Properties predicted by machine learning (not simulated directly)

Within ML-r2SCAN+rVV10 with HSE06 band edges, WSe<sub>2</sub> monolayer supported on Td-MoTe<sub>2</sub> (remark: this method failed a lab check) is found to have an n-type Schottky barrier of 1.21 eV.
An isolated Se solute atom in face-centered cubic Rh was studied in ML-DFT (r2SCAN), where its impurity solution energy relative to its pure element equals 1.02 eV.
Within ML-DFT (r2SCAN), a VRh/6H-SiC (0001) stack is found to have a specific interfacial energy of 0.57 J/m².
Within ML-DFT (r2SCAN), a (210) slab of MnZn<sub>4</sub>S<sub>4</sub>Se (No. 82) is found to have an E<sub>vac</sub> − E<sub>VBM</sub> of 5.98 eV.
The (101) surface of Ca2GaNiAs4Pt2 (I4mm) was studied in ML-DFT (r2SCAN), where its work function φ equals 4.04 eV.
amorphous Si37Zn36Nb20Sn7 oxide was studied in ML-r2SCAN+rVV10 (remark: a learned potential made the glass), where its Young's modulus equals 76 GPa.
CaNiVO<sub>9</sub>P<sub>2</sub> (No. 62) was studied in ML-hybrid DFT (HSE06), where its estimated energy gap equals 3.43 eV.
Within ML-hybrid DFT (HSE06), a (100) slab of Bi<sub>2</sub>Sr<sub>5</sub>O<sub>2</sub> (No. 55) (from the bulk band edges) is found to have an E<sub>vac</sub> − E<sub>VBM</sub> of 2.25 eV.
Within an ML model of the study of a defect (r2SCAN, against HSE06's band edges), the Ag interstitial in Sc<sub>2</sub>Se<sub>3</sub> (No. 70) (remark: further charges may be stable) is found to have a defect formation energy for a midgap Fermi level, minimized over the allowed atomic chemical potentials of 0.21 eV.
Within ML-DFT (r2SCAN), AgPtNiFe (No. 47) is found to have an unscreened plasma frequency of 5.85 eV.
Within ML-DFT (r2SCAN), an Ag<sub>3</sub>In/GaAs (001) stack is found to have a specific interfacial energy of 0.72 J/m².
amorphous La0.6P0.4O1.9 on GaN was studied in ML-r2SCAN with hybrid band edges (remark: a learned potential made the glass; this method failed a lab check), where its CBM of La<sub>0.6</sub>P<sub>0.4</sub>O<sub>1.9</sub> relative to GaN equals 3.01 eV.